Surrogate-model predictions

orthorhombic BiF3 (100)/trigonal MgCl2 (0001) interface | ML-r²SCAN+rVV10 | work of separation per unit area 0.24 J/m²